Machine-learning estimates, not calculations

estimated r2SCAN+rVV10 predicts that the cubic rubidium bromide (100)/tetragonal CsAuCl3(001) interface has a work of separation of 0.2 J/m².
estimated r2SCAN+rVV10 gives the C15 YPt2(111)/cubic iridium(100) interface a work of separation of 4.87 J/m².
estimated r2SCAN+rVV10 gives the hexagonal hafnium(10-11)/AuCu3-type TmIn3(100) interface a work of separation of 2.91 J/m².
estimated r2SCAN+rVV10 gives the tetragonal SrNb4O6(001)/C15 ScNi2(111) interface a work of separation of 2.4 J/m².
estimated r2SCAN+rVV10 gives the B2 TiTc(111)/bcc cesium(111) interface a work of separation of 0.94 J/m².
estimated r2SCAN+rVV10 predicts that the tetragonal trinickel phosphide (110)/rhombohedral LiPb(11-20) interface has a work of separation of 1.64 J/m².
estimated r2SCAN+rVV10 gives P63/mmc MnSb(10-10) on Fm-3m RbH(110) (remark: this method failed a lab check: work of separation) a work of separation of 0.77 J/m².
estimated r2SCAN+rVV10 gives the monoclinic Ni3Sn4(100)/orthorhombic InGaN2(010) [wurtzite (10-10)] interface (remark: this method failed a lab check: work of separation) a work of separation of 2.35 J/m².
estimated r2SCAN+rVV10 predicts that the trigonal Ti3O(0001)/hexagonal Ti2GaC(0001) interface has a work of separation of 4.47 J/m².
estimated r2SCAN+rVV10 gives the rhenium(0001)/potassium magnesium fluoride (110) interface (remark: this method failed a lab check: a work of adhesion's change between two substrates) a work of separation of 0.58 J/m².
estimated r2SCAN+rVV10 gives the α-Ti3SiC2(0001)/rhombohedral arsenic(0001) interface a work of separation of 2.63 J/m².
estimated r2SCAN+rVV10 predicts that the monoclinic XeF3(10-1)/cubic lead sulfide (111) interface has a work of separation of 1.16 J/m².
estimated r2SCAN+rVV10 gives I4/m Ti4O5(001) on Pm-3m LaPd3(100) a work of separation of 2.53 J/m².
estimated r2SCAN+rVV10 gives the B2 TiRe(110)/cubic thulium oxide (110) interface (remark: this method failed a lab check: work of separation) a work of separation of 2.35 J/m².
estimated r2SCAN+rVV10 predicts that the monoclinic Nb6C5(11-1)/hcp lutetium(0001) interface has a work of separation of 3.92 J/m².
estimated r2SCAN+rVV10 gives the rhombohedral Bi2Te2S(0001)/tetragonal lanthanum oxytelluride (102) interface a work of separation of 0.4 J/m².
estimated r2SCAN+rVV10 gives the hexagonal YGa2(11-20)/hexagonal strontium(0001) interface a work of separation of 1.98 J/m².
estimated r2SCAN+rVV10 gives the hexagonal Zr5Si3(10-11)/palmierite-type barium orthovanadate (01-12) interface (remark: this method failed a lab check: work of separation) a work of separation of 1.39 J/m².
estimated r2SCAN+rVV10 predicts that the C40 niobium digermanide (0001)/cubic YZn(111) interface has a work of separation of 2.83 J/m².
estimated r2SCAN+rVV10 gives the orthorhombic vanadium monoboride (010)/trigonal lanthanum oxyselenide (0001) interface (remark: this method failed a lab check: work of separation) a work of separation of 1.84 J/m².
estimated r2SCAN+rVV10 gives the aluminum(111)/strontium orthotitanate (001) interface (remark: this method failed a lab check: a work of adhesion's change between two substrates) a work of separation of 1.07 J/m².
estimated r2SCAN+rVV10 predicts that the palladium(111)/dinickel silicide (100) interface (remark: this method has passed no lab check, and failed one on pairs that react) has a work of separation of 3.97 J/m².
estimated r2SCAN+rVV10 gives Pn-3m Cu2O(110) on F-43m NbFeSb(110) a work of separation of 2.29 J/m².
estimated r2SCAN+rVV10 predicts that Fm-3m Rh(111) on Fm-3m Cs2TeBr6(111) (remark: this method failed a lab check: work of separation) has a work of separation of 0.56 J/m².
estimated r2SCAN+rVV10 predicts that Fm-3m Ag(110) on Pnnm Zr2Se(110) has a work of separation of 2.22 J/m².
estimated r2SCAN+rVV10 gives P4/nmm LaSF(101) on Pnnm FeP2(101) a work of separation of 1.09 J/m².
estimated r2SCAN+rVV10 gives the CsCl-type PrHg(110)/cubic CoGa(110) interface a work of separation of 2.57 J/m².
estimated r2SCAN+rVV10 gives the monoclinic Ni3Sn4(001)/monoclinic alumina(100) interface (remark: this method failed a lab check: work of separation) a work of separation of 0.51 J/m².
estimated r2SCAN+rVV10 predicts that the orthorhombic platinum digermanide (110)/post-perovskite CaPtO3(110) interface (remark: this method failed a lab check: work of separation) has a work of separation of 2.45 J/m².
estimated r2SCAN+rVV10 predicts that the fcc copper(111)/MoSi2-type TaNi2(001) interface has a work of separation of 3.87 J/m².
estimated r2SCAN+rVV10 gives the hexagonal LiPd(0001)/cubic lanthanum tristannide (110) interface a work of separation of 2.16 J/m².
estimated r2SCAN+rVV10 predicts that the palmierite-type barium orthovanadate (01-12)/perovskite calcium stannate (001) interface has a work of separation of 1.24 J/m².